Surrogate-model predictions for known or invented materials:

SrErAgSi3 (#69), (133)-oriented surface by ML-RPBE -> adsorption energy of H by RPBE -0.3 eV
monolayer HfSe2/Ru(10-10) interface by ML-r2SCAN+rVV10 with HSE06 band edges (remark: this method failed a lab check) -> electron barrier 0.3 eV
amorphous SiO2/HfO2 with an oxide layer of 50% C and 50% Sc by ML-r²SCAN (remark: a learned potential made the glass; this method failed a lab check; the HfO2 is largely crystalline) -> threshold shift -0.31 V
amorphous Al0.34Si0.28La0.26Y0.12O1.64 by ML-r2SCAN+rVV10 (remark: a learned potential made the glass) -> Young's modulus 91 GPa
SrBaZnS3 (#62) by ML-r²SCAN -> electronic permittivity by r2SCAN 4.9
NiSb2/c-BN(001) stack by ML-r2SCAN with HSE06 band edges (remark: this method failed a lab check) -> electron barrier 3.1 eV
MgScGa5 (#123) by ML-r²SCAN -> shear modulus 25 GPa
face-centered cubic Au, isolated Pd solute atom by ML-r²SCAN -> heat of solution from its element -0.3 eV